Task: estimate the ML-r²SCAN+rVV10 result for rhombohedral ordered Ba0.875Sr0.125Mg2As2 (R-3, no. 148) (evaluated at temperature T = 300 K).
Answer: isotopically pure lattice thermal conductivity 2.4 W/(m K)

Task: estimate the ML-r²SCAN+rVV10 result for RbMgScSe3 (P21/m) (at 300 K).
Answer: isotopically pure lattice thermal conductivity 1.7 W/(m K)

Task: estimate the ML-DFT (r2SCAN) result for monoclinic Bi6Ba3Te3S6O13 (P21, no. 4).
Answer: mean lattice thermal conductivity with one isotope of each element at 300 K by the Boltzmann equation in r2SCAN 0.6 W/(m K)

Q: What does ML-DFT (r2SCAN) give for triclinic C15H12N4OS (P-1, no. 2) (evaluated at temperature T = 300 K)?
A: The isotopically pure lattice thermal conductivity is 1.6 W/(m K).

Task: estimate the ML-r²SCAN+rVV10 result for orthorhombic rubidium calcium magnesium arsenide Rb2Ca2MgAs6 (Imm2, no. 44) (temperature: 300).
Answer: mean lattice thermal conductivity with one isotope of each element at 300 K by the Boltzmann equation in r2SCAN 1.2 W/(m K)

Q: What does ML-DFT (r2SCAN) give for triclinic BeLiBO3 (P-1, no. 2) (evaluated at temperature T = 300 K)?
A: The isotopically pure lattice thermal conductivity is 21 W/(m K).

Task: estimate the ML-DFT (r2SCAN) result for C10H15NO (P21).
Answer: mean lattice thermal conductivity with one isotope of each element at 300 K by the Boltzmann equation in r2SCAN 1.5 W/(m K)

Q: What does ML-r²SCAN+U+rVV10 give for CuCo2Cl6 (C2/c) (at 300 K)?
A: The isotopically pure lattice thermal conductivity is 1.1 W/(m K).

Task: estimate the ML-DFT (r2SCAN) result for trigonal VAgTeO6 (P-31c, no. 163) (temperature: 300).
Answer: mean lattice thermal conductivity with one isotope of each element at 300 K by the Boltzmann equation in r2SCAN 2.4 W/(m K)

Q: What does ML-r²SCAN+rVV10 give for trigonal Cd10Lu2CI18 (P-3m1, no. 164)?
A: The mean lattice thermal conductivity with one isotope of each element at 300 K by the Boltzmann equation in r2SCAN is 0.4 W/(m K).

Q: What does ML-DFT (r2SCAN) give for tetragonal yttrium scandium nitride Y2ScN3 (P-4m2, no. 115) (evaluated at temperature T = 300 K)?
A: The isotopically pure lattice thermal conductivity is 14 W/(m K).

Task: estimate the ML-DFT (r2SCAN) result for tetragonal calcium cadmium magnesium oxide CaCdMg2O4 (I-42m, no. 121).
Answer: mean lattice thermal conductivity with one isotope of each element at 300 K by the Boltzmann equation in r2SCAN 17 W/(m K)

Q: What does ML-DFT (r2SCAN) give for orthorhombic copper(II) hexafluorotitanate (CuTiF6) (Pnna, no. 52) (evaluated at temperature T = 300 K)?
A: The isotopically pure lattice thermal conductivity is 2.5 W/(m K).

Q: What does ML-DFT (r2SCAN) give for tetragonal beryllium thorium arsenide BeThAs2 (I-42d, no. 122)?
A: The mean lattice thermal conductivity with one isotope of each element at 300 K by the Boltzmann equation in r2SCAN is 5 W/(m K).

Task: estimate the ML-DFT (r2SCAN) result for monoclinic Ho2AsPO6 (C2/m, no. 12) (evaluated at temperature T = 300 K).
Answer: isotopically pure lattice thermal conductivity 4 W/(m K)

Q: What does ML-DFT (r2SCAN) give for monoclinic bismuth antimonate (BiSbO4) (Pc, no. 7) (evaluated at temperature T = 300 K)?
A: The isotopically pure lattice thermal conductivity is 3 W/(m K).

Task: estimate the ML-r²SCAN+rVV10 result for triclinic barium lanthanum scandium selenide Ba3La4Sc2Se12 (P1, no. 1).
Answer: mean lattice thermal conductivity with one isotope of each element at 300 K by the Boltzmann equation in r2SCAN 0.8 W/(m K)

Task: estimate the ML-DFT (r2SCAN) result for MgPtAl2O6 (P-1) (at 300 K).
Answer: isotopically pure lattice thermal conductivity 20 W/(m K)

Q: What does ML-r²SCAN+rVV10 give for triclinic strontium tin selenide Sr3Sn2Se5 (P-1, no. 2)?
A: The mean lattice thermal conductivity with one isotope of each element at 300 K by the Boltzmann equation in r2SCAN is 1.3 W/(m K).

Q: What does ML-DFT (r2SCAN) give for monoclinic NbXeF7 (P21/c, no. 14)?
A: The mean lattice thermal conductivity with one isotope of each element at 300 K by the Boltzmann equation in r2SCAN is 0.6 W/(m K).

Task: estimate the ML-r²SCAN+rVV10 result for MgIn2Te4 (P-42m) (at 300 K).
Answer: isotopically pure lattice thermal conductivity 4 W/(m K)

Task: estimate the ML-DFT (r2SCAN) result for cubic cadmium zinc telluride Cd31ZnTe32 (Pm-3m, no. 221) (temperature: 300).
Answer: mean lattice thermal conductivity with one isotope of each element at 300 K by the Boltzmann equation in r2SCAN 1.0 W/(m K)

Q: What does ML-DFT (r2SCAN) give for triclinic ordered MgTe0.75Se0.25 (P-1, no. 2)?
A: The mean lattice thermal conductivity with one isotope of each element at 300 K by the Boltzmann equation in r2SCAN is 4 W/(m K).

Q: What does ML-r²SCAN+rVV10 give for CaCd2Sb2 (P-3m1) (temperature: 300)?
A: The mean lattice thermal conductivity with one isotope of each element at 300 K by the Boltzmann equation in r2SCAN is 1.9 W/(m K).

Q: What does ML-DFT (r2SCAN) give for tetragonal rubidium nickel aluminum oxide RbNi2AlO4 (I-42m, no. 121) (evaluated at temperature T = 300 K)?
A: The isotopically pure lattice thermal conductivity is 5 W/(m K).

Task: estimate the ML-DFT (r2SCAN) result for RaBe13Si9P16 (P-421m) (at 300 K).
Answer: isotopically pure lattice thermal conductivity 17 W/(m K)

Task: estimate the ML-r²SCAN+rVV10 result for monoclinic potassium neodymium gadolinium selenide K3Nd2GdSe12 (Cm, no. 8) (evaluated at temperature T = 300 K).
Answer: isotopically pure lattice thermal conductivity 1.1 W/(m K)

Task: estimate the ML-DFT (r2SCAN) result for rhombohedral zinc orthotellurate (Zn3TeO6) (R3, no. 146).
Answer: mean lattice thermal conductivity with one isotope of each element at 300 K by the Boltzmann equation in r2SCAN 4 W/(m K)

Q: What does ML-r²SCAN+rVV10 give for monoclinic Ca3BiPPb2O7 (Cm, no. 8)?
A: The mean lattice thermal conductivity with one isotope of each element at 300 K by the Boltzmann equation in r2SCAN is 1.7 W/(m K).

Q: What does ML-r²SCAN+U give for monoclinic silver nickel iron fluoride AgNiFeF6 (C2/c, no. 15) (evaluated at temperature T = 300 K)?
A: The isotopically pure lattice thermal conductivity is 1.6 W/(m K).

Task: estimate the ML-r²SCAN+rVV10 result for orthorhombic silver zinc indium telluride AgZn2InTe4 (Aea2, no. 41).
Answer: mean lattice thermal conductivity with one isotope of each element at 300 K by the Boltzmann equation in r2SCAN 3.1 W/(m K)

Task: estimate the ML-r²SCAN+rVV10 result for orthorhombic potassium lithium mercury chloride K2LiHgCl5 (Cmc21, no. 36).
Answer: mean lattice thermal conductivity with one isotope of each element at 300 K by the Boltzmann equation in r2SCAN 0.5 W/(m K)